Approximate values from a learned model for materials that may not exist.

Calculations on ZrMnY6 (P4/mmm) with ML-DFT-r2SCAN yield a reflectance at the dip of 46.5 %.